| crystal | theory | conduction offset (film less substrate) [eV] |
|---|---|---|
| P42/mnm GeO2(110) on R-3m TlBiS2(0001) | ML-r²SCAN+rVV10 with HSE06 band edges | -0.51 |
| BaZrO$_3$(100)/LiI(110) heterojunction | ML-r²SCAN+rVV10 with HSE06 band edges | -1.94 |
| CsH(110)/HfS$_2$(0001) heterojunction | ML-r²SCAN+rVV10 with HSE06 band edges | 2.75 |
| GaAs(110)/KLaO$_2$(10$\bar{1}$4) heterojunction | ML-r²SCAN+rVV10 with HSE06 band edges | -2.42 |
| Se(10$\bar{1}$0)/HfS$_2$(0001) heterojunction | ML-r²SCAN+rVV10 with HSE06 band edges | 1.00 |
| MgB$_9$N(10$\bar{1}$1)/HfPdSn(100) heterojunction | ML-r²SCAN+rVV10 with HSE06 band edges | 0.94 |
| AlAs(100)/KBr(100) heterojunction | ML-r²SCAN+rVV10 with HSE06 band edges | -0.81 |
| Pbam Bi2Al4O9(100) on Fdd2 PtF4(010) | ML-r²SCAN+rVV10 with HSE06 band edges | 1.82 |
| trigonal La$_2$O$_3$(01$\bar{1}$1)/CdZnTe$_2$(100) [zincblende (110)] heterojunction, lattice match 3 | ML-r²SCAN+rVV10 with HSE06 band edges | 1.84 |
| Fm-3m RbCl(100) on C2/m Sb2AsS2(20-1) | ML-r²SCAN+rVV10 with HSE06 band edges | 2.77 |
| cubic HfO$_2$(110)/CuInS$_2$(101) heterojunction | ML-r²SCAN+rVV10 with HSE06 band edges | 1.83 |
| I-42d CdSiAs2(110) on F-43m ZnS(110) | ML-r²SCAN+rVV10 with HSE06 band edges | -0.61 |